Within ML-HSE06 hybrid DFT, nickel replacing copper (Ni_{Cu}) in SrCuSeF (P4/nmm, no. 129) (remark: further charges may be stable) is found to have a (+/0) CTL above the VBM of 0.65 eV.

Cu3Si (Cmmm) was studied in ML-r2SCAN meta-GGA, where its bulk modulus B equals 161 GPa.

SbB2O3F3 (Cm) was studied in ML-r²SCAN+rVV10, without spin-orbit coupling, over all directions, where its conduction-band effective mass equals 1.43 m_0.

(Ga2O3)0.65(SnO2)0.291(La2O3)0.06 glass was studied in ML-r²SCAN+rVV10 (remark: a learned potential made the glass), where its per-atom formation energy equals -2.08 eV/atom.